Formula & Symmetry & System & Method & Remark & Result \\
\hline
S14 Ti3 Tl4 & No. 15 & - & ML-r²SCAN+rVV10 & - & incompressibility 26 GPa \\
C8H10CuNS & R3 & (01-15) surface & ML-DFT (r2SCAN) & - & ionization potential 4.5 eV \\
CuZn (110) bonded to Nb₂O₅ (110) & - & - & ML-r²SCAN+rVV10 with HSE06 band edges & - & n-type barrier height 0.9 eV \\
Au1 Pt2 & No. 191 & - & ML-DFT (r2SCAN) & - & formation energy from the elements 0.1 eV atom⁻¹ \\
Ni4ZnO & I4/m & neutral O vacancy, O-rich & ML-DFT (r2SCAN) & - & energy of formation 2.8 eV \\
Al1 O4 Ta1 & No. 109 & Hᵢ & ML-r²SCAN with HSE06 band edges & further charges may be stable & charge-state transition level (0/+) referenced to the VBM 3.7 eV \\
Na1 O2 V1 & No. 8 & - & ML-DFT (r2SCAN) & - & incompressibility 129 GPa \\
Si7Ni12MoIr2Pt3 & Cmmm & - & ML-DFT (r2SCAN) & - & estimated bandgap energy 0.0 eV \\
Cu6 O16 Pa2 Sr5 & No. 2 & - & ML-DFT (r2SCAN) & - & hole effective mass mp* 1.5 mₑ \\
amorphous Ta₈₉Nb₁₁ (mass density 1.886 g cm⁻³) & - & - & ML-r²SCAN+rVV10 & a learned potential made the glass & Young's modulus 122 GPa \\
Ni2CaB & Cmcm & - & ML-DFT (r2SCAN) & - & modulus of rigidity 49 GPa \\
Ga1 La1 O3 & No. 167 & Oᵢ, Δμ at the growth limit of lowest defect ΔHf & ML-r²SCAN with HSE06 band edges & further charges may be stable & midgap formation energy 3.1 eV \\
SrAl2S4 & Fddd & - & ML-DFT (r2SCAN) & - & electron band mass 0.7 mₑ \\
amorphous SiO₂-Al₂O₃-TiO₂-ZrO₂ (molar ratio 74.2:7.5:12.9:5.4) & - & - & ML-r²SCAN with HSE06's shift & a learned potential made the glass; this method failed a lab check & estimated Tauc band gap 4.7 eV \\
amorphous Si14Se62Te24 & - & - & an ML model of a learned potential & - & mass per unit volume 4.2 g cm⁻³ \\
As2 Hf3 Sc1 & No. 107 & - & ML-r²SCAN+rVV10 & - & formation energy from the elements -1.0 eV atom⁻¹ \\
Y2Fe2Ga2Au & C2/m & - & ML-DFT (r2SCAN) & - & incompressibility 93 GPa \\
Er1 Si1 Zn11 & No. 12 & Si/Zn site exchange, charge: 0 & ML-DFT (r2SCAN) & - & E_f (close antisite pair) 0.0 eV \\
Ni1 O3 Zr1 & No. 161 & - & ML-DFT (r2SCAN) & - & hole effective mass mp* 7 mₑ \\
(113) O7 P2 Ti1 Zn1 surface & No. 40 & from the bulk band edges & ML-r²SCAN+U & - & ionization potential 5.7 eV \\
amorphous SnO₂-ZnO-P₂O₅ (molar ratio 57.3:30.3:12.4) & - & - & ML-r²SCAN+rVV10 & a learned potential made the glass & Young's modulus 96 GPa \\
Ba2Ta2O7 & Cmc21 & neutral Ta vacancy, Ta-rich & ML-DFT (r2SCAN) & - & energy of formation 14.6 eV \\
Tb1 Te4 Tl1 & No. 125 & - & ML-DFT (r2SCAN) & - & isotropic average of the lattice thermal conductivity tensor at 300 K without isotopic disorder (phonon Boltzmann equation, r2SCAN meta-GGA) 0.6 W m⁻¹ K⁻¹ \\
monolayer InSe on Fe(110) & - & - & ML-r²SCAN+rVV10 & - & ideal work of separation (unrelaxed) 2.3 J/m2 \\